{"formula": "monoclinic FrEu2InP3", "sg": "Cm", "xc": "ML-r2SCAN meta-GGA", "spin polarization at the Fermi level [%]": 98}
{"formula": "monoclinic Al21In7Cu4Au43", "sg": "P21/m", "xc": "ML-r2SCAN meta-GGA", "shear-wave speed c_s [km/s]": 1.55}
{"formula": "tetragonal Pd5Au2Al", "sg": "I4/mmm", "xc": "ML-r2SCAN meta-GGA", "Fermi-level density of states [per eV per atom]": 0.548}
{"formula": "Mg2HgCdS4", "sg": "Pc", "xc": "ML-r²SCAN+rVV10", "energy offset of the second conduction band from the first [eV]": 1.14}